# Values estimated by a neural network for possibly hypothetical materials (not first-principles results)

a-Ga88As12 by an ML model of a learned potential → density ρ 4.75 g/cm^3
glassy Ga14Ge17As17S52 by an ML model of a learned potential → density ρ 3.39 g/cm^3
glassy 66.7SiO2·17.6Al2O3·12.1TiO2·3.6Ta2O5 by an ML model of a learned potential → density ρ 2.71 g/cm^3
glassy Ge28Se20S52 by an ML model of a learned potential → density ρ 2.77 g/cm^3
amorphous Si11As10Se79 by an ML model of a learned potential → density ρ 3.79 g/cm^3
glassy 75Ga2O3·13Y2O3·12Al2O3 by an ML model of a learned potential → density ρ 4.27 g/cm^3
glassy Ge15Se70S15 by an ML model of a learned potential → density ρ 3.69 g/cm^3
amorphous As42Ge27Ga8Te23 by an ML model of a learned potential → density ρ 5.05 g/cm^3
glassy Sc0.49Si0.46Y0.05O1.413N0.211 by an ML model of a learned potential → density ρ 3.26 g/cm^3
glassy Ge44Te15Se41 by an ML model of a learned potential → density ρ 4.76 g/cm^3
amorphous Mg52Sb48 oxynitride with 7% N by an ML model of a learned potential → density ρ 4.30 g/cm^3
glassy Ga11Ge19Te52Se18 by an ML model of a learned potential → density ρ 5.10 g/cm^3
glassy Ga7As22Sb20S51 by an ML model of a learned potential → density ρ 3.87 g/cm^3
glassy Sb7Se80S13 by an ML model of a learned potential → density ρ 4.05 g/cm^3
glassy Sr0.48Si0.33Ta0.19O1.096N0.346 by an ML model of a learned potential → density ρ 4.72 g/cm^3
glassy 41.8La2O3·29.8TiO2·28.4SiO2 by an ML model of a learned potential → density ρ 5.23 g/cm^3
glassy 53.7SiO2·22Ta2O5·24.4SrO by an ML model of a learned potential → density ρ 4.73 g/cm^3
glassy 49.2SiO2·39.1SrO·6.1Al2O3·5.6Sc2O3 by an ML model of a learned potential → density ρ 3.36 g/cm^3
amorphous As25Si3Ga7Se43Te22 by an ML model of a learned potential → density ρ 4.62 g/cm^3
amorphous Al37Y32Si17Ta14 oxide by an ML model of a learned potential → density ρ 4.50 g/cm^3
glassy 35.1La2O3·51.4SrO·13.5SiO2 by an ML model of a learned potential → density ρ 5.10 g/cm^3
glassy Ga22As31S47 by an ML model of a learned potential → density ρ 3.55 g/cm^3
glassy As7Sb39Se54 by an ML model of a learned potential → density ρ 5.15 g/cm^3
amorphous Si51Co49 oxide by an ML model of a learned potential → density ρ 2.90 g/cm^3
a-Ga69Ge8As23 by an ML model of a learned potential → density ρ 4.82 g/cm^3
glassy Mg0.47Al0.23Si0.23Ti0.07O0.894N0.348 by an ML model of a learned potential → density ρ 2.93 g/cm^3
amorphous Si81La14Ti5 oxide by an ML model of a learned potential → density ρ 2.76 g/cm^3
glassy Al0.97Sc0.03O0.782N0.479 by an ML model of a learned potential → density ρ 3.02 g/cm^3
glassy Sn21Sb11Se51S17 by an ML model of a learned potential → density ρ 4.56 g/cm^3
amorphous Ge17Sb15Te61Se7 by an ML model of a learned potential → density ρ 5.52 g/cm^3
melt-quenched amorphous Sr$_{19.1}$Si$_{16.5}$Al$_{7.8}$O$_{42.5}$N$_{14.2}$ by an ML model of a learned potential → density ρ 3.62 g/cm^3
glassy 64.9MgO·28.4Y2O3·6.8Ta2O5 by an ML model of a learned potential → density ρ 4.80 g/cm^3